Co1 O2 Sr1 (P2_1/m, no. 11) by ML-r²SCAN → total magnetic moment per atom 0.000 Bohr magnetons per atom
Ge2 N4 Ti1 (R-3m, no. 166) by ML-r²SCAN → total magnetic moment per atom 0.000 Bohr magnetons per atom
Y11Se8Te8 (C2) by ML-r²SCAN → total magnetic moment per atom 0.000 Bohr magnetons per atom
Nb5MoSnTe (Pmm2) by ML-r²SCAN+rVV10 → total magnetic moment per atom 0.000 Bohr magnetons per atom
Bi3 Ca1 In6 Se2 (I4/mmm, no. 139) by ML-r²SCAN+rVV10 → total magnetic moment per atom 0.000 Bohr magnetons per atom
ZrVPd (Amm2) by ML-r²SCAN → total magnetic moment per atom 0.001 Bohr magnetons per atom
Zn4Si5S4O6 (P1) by ML-r²SCAN+D4 → total magnetic moment per atom 0.000 Bohr magnetons per atom
Ag1 Fr1 La1 S3 (Pnma, no. 62) by ML-r²SCAN+rVV10 → total magnetic moment per atom 0.000 Bohr magnetons per atom
Cu2 Se4 Sn1 Tl2 (Fmm2, no. 42) by ML-r²SCAN+rVV10 → total magnetic moment per atom 0.000 Bohr magnetons per atom
Cr1 Mn2 S6 Tl2 (C2/m, no. 12) by ML-r²SCAN → total magnetic moment per atom 0.900 Bohr magnetons per atom
Ca5 Hg3 Sb1 (I4/mmm, no. 139) by ML-r²SCAN+D4 → total magnetic moment per atom 0.001 Bohr magnetons per atom
Ca3 In2 Te6 (P2_1/m, no. 11) by ML-r²SCAN+rVV10 → total magnetic moment per atom 0.000 Bohr magnetons per atom
Ag2 Ga2 Ge2 Mg1 P10 Sn3 (Cc, no. 9) by ML-r²SCAN → total magnetic moment per atom 0.000 Bohr magnetons per atom
SrEuReCu6 (P21/c) by ML-r²SCAN → total magnetic moment per atom 0.438 Bohr magnetons per atom
Al2 Au1 Co1 Ni2 Ti2 (Ima2, no. 46) by ML-r²SCAN → total magnetic moment per atom 0.001 Bohr magnetons per atom
Ag2 Bi1 Ni3 O8 (P4_332, no. 212) by ML-r²SCAN → total magnetic moment per atom 0.176 Bohr magnetons per atom